# Estimates from a network trained on simulations for materials that may not exist (not calculations)

| compound | space group | case | method | remark | result |
|---|---|---|---|---|---|
| V3NiWO10 | C2/c | - | ML-r2SCAN+U | - | shear modulus 71 GPa |
| CdHf(AsO4)2 | I-4m2 | - | ML-r2SCAN meta-GGA | - | hole mass 2.89 m_e |
| Cu2TiGe | P6_3/mmc | (11-20) slab | ML-r2SCAN meta-GGA | - | work function 4.80 eV |
| YFeS3 | P6_3cm | (11-20) slab | ML-r2SCAN meta-GGA | - | ionization potential 5.62 eV |
| Cs6Au5I | C2/m | - | ML-r2SCAN and HSE06 | - | static dielectric constant 7.5 |
| Zr5GeB2 | I4/mcm | neutral v_{B} center, B-rich | ML-r2SCAN meta-GGA | - | formation energy 2.50 eV |
| LaAlSi2S6 | R3 | - | ML-HSE06 hybrid DFT | - | predicted band gap 2.82 eV |
| Bi5Rh3Cl12 | R-3c | - | ML-HSE06 hybrid DFT | - | predicted band gap 2.08 eV |
| β-Ga2O3/β-Al1.25In0.5Ga0.25O3 heterostructure on β-Al0.75Ga1.25O3(−201) | - | - | an ML model of a dielectric-dependent hybrid + SOC | this method failed a lab check | hole barrier from the first layer into the second -0.16 eV |
| TiAl2 on F-terminated diamond(111) | - | - | ML-r2SCAN meta-GGA | - | interface energy -3.81 J/m² |
| Co68Fe15Al5B12 amorphous alloy | - | - | ML-r2SCAN meta-GGA | a learned potential made the glass | formation energy 0.02 eV/atom |
| amorphous Ge46Sb14Si8S32 | - | - | an ML model of a learned potential | - | density 3.99 g/cm³ |
| Ca4Y2Ga5Hf2Si4BO28 | C2 | - | ML-HSE06 hybrid DFT | - | predicted band gap 6.06 eV |
| interface between a-B0.8Mg0.2O1.2N0.13 and 4H-SiC | - | - | ML-r2SCAN with hybrid band edges | a learned potential made the glass; this method failed a lab check | electron barrier 2.77 eV |
| bilayer In2Te5 (group 15) | - | - | ML-r2SCAN+rVV10 | this method failed a lab check | work of separation 0.283 J/m² |
| interface between a-Nb2Zr2O9 and GaN | - | - | ML-r2SCAN with hybrid band edges | a learned potential made the glass; this method failed a lab check | electron barrier 0.92 eV |
| NaSr3Cd4As5 | C2/m | - | ML-r2SCAN meta-GGA | - | static dielectric constant 21.7 |
| Ag2Bi4O7 | Cc | - | ML-r2SCAN meta-GGA | - | bulk modulus 34.3 GPa |
| Tl3LaCe2Se6 | C2/m | (10-1) surface, from the bulk band edges | ML-HSE06 hybrid DFT | - | ionization potential 4.83 eV |
| bilayer Sn2TeBr2 | - | - | ML-r2SCAN+rVV10 | this method failed a lab check | work of separation 0.250 J/m² |
| AlGaN2 (100) [Pmc2_1] [wurtzite (11-20)]/Li2Te (111) [Fm-3m] stack | - | - | ML-r2SCAN+rVV10 with HSE06 band edges | - | valence offset (film less substrate) -1.11 eV |
| a-W0.72Si0.28O1.781N0.626 | - | - | ML-r2SCAN meta-GGA | a learned potential made the glass | static dielectric constant 11.4 |
| amorphous Sn59Zn21Cu20 oxide | - | - | ML-r2SCAN meta-GGA | a learned potential made the glass | static dielectric constant 14.7 |
| In0.1875Al0.0625Ga0.75As/In0.25Ga0.75As heterostructure on GaP0.875Sb0.125(110) | - | - | ML-HSE06 + SOC | this method failed a lab check | electron barrier from the first layer into the second -0.09 eV |